Estimated by a model fitted to DFT

| Formula | Theory | Work of interfacial separation [J m⁻²] |
|---|---|---|
| cubic Ir(110)/cubic BaNbO₃(111) stack | estimated r2SCAN+rVV10 | 4 |